Source of all values: a machine-learned model estimating the named method's output, not calculations or measurements. Some random noise has been added.

In the ML-estimated HSE06 description of Br on the As site paired with Zn on the Al site in AlAs, the binding energy for neutral pair from neutral constituents (positive = bound) is 2.9 eV.
The entry for a complex of bismuth substituting for hafnium and a molybdenum interstitial in zircon-type HfSiO4 records the ML-estimated HSE06 pair binding energy (energy released on pairing) for neutral defects as 2.7 eV.
Estimated binding energy (positive if they attract) (between neutral defects) for the V<sub>W</sub>-H<sub>i</sub> associate in 2H-tungsten diselenide (ML-estimated HSE06): 1.7 eV.
Within the ML-estimated HSE06 approximation, the binding energy for neutral defects (isolated defects minus complex) for an O-site vacancy neighboring a Co-for-Ge substitution in rutile GeO₂ (P4₂/mnm) takes the value 1.8 eV.
Density functional theory with ML-estimated HSE06 puts the Eb (positive means attraction) for neutral defects for the complex formed by a Cu atom occupying a B lattice site and a Nb interstitial in c-boron nitride at about 4.9 eV.
For a system consisting of Sb on N's site next to interstitial Zn in wurtzite GaN (P63mc), the ML-estimated HSE06 complex binding energy for neutral pair from neutral constituents (isolated defects minus complex) is 1.0 eV.
Within ML-estimated HSE06, the pair binding energy for neutral pair from neutral constituents (positive if bound) for a vacancy–iron defect pair (V_Si–Fe_i) in β-Si3N4 (#176) comes to 9.34 eV.
Checked the ML-estimated HSE06 E_b for neutral pair from neutral constituents (positive if bound) for a Br substitutional on O complexed with a vanadium interstitial defect in beta-Ga2O3 (C2/m) and got -1.5 eV.
In this work, the pair binding energy for neutral pair from neutral constituents (> 0 is attractive) for a nearest-neighbor Te_N–Sᵢ pair in wurtzite GaN at the ML-estimated HSE06 level is about 2.3 eV.
The ML-estimated HSE06 value of the pairing energy (neutral pair from neutral constituents, positive means attraction) for Cd on Si's site next to N on O's site in α-quartz SiO2 (P3221) is 1.2 eV.
The short answer is that the ML-estimated HSE06 pairing energy (energy released on pairing) for neutral defects for Ti on Si's site next to interstitial Fe in beta-Si3N4 (P63/m) is 1.3 eV.
For a system consisting of interstitial Cl next to interstitial Pd in hexagonal La2O3 (P-3m1), the ML-estimated HSE06 E_b for neutral pair from neutral constituents (isolated defects minus complex) is 4.3 eV.
